Estimated by a model fitted to DFT

Formula	System	Functional	Remark	-2/-4 thermodynamic level below the CBM [eV]
monoclinic HfO2	N interstitial adjacent to the N_i defect	ML-HSE06	shallow levels aren't counted	1.59